Estimates for ideal, clean interfaces

[ML-estimated r2SCAN+rVV10] Pbcn FeAl3Si2(001) on C2/m CuAl(001): W_sep = 3.04 J/m²